Estimates from a network trained on simulations for real and hypothetical materials (not calculations).

At the ML-r²SCAN level, the (332) surface of KAuS in I4/mmm shows an ionization potential of 4.30 eV.
According to ML-r²SCAN+rVV10, the (011) surface plane of Rb2PrCl5 (rubidium praseodymium chloride) in #62 (remark: 4f levels left out) has an ionization potential of 6.71 eV.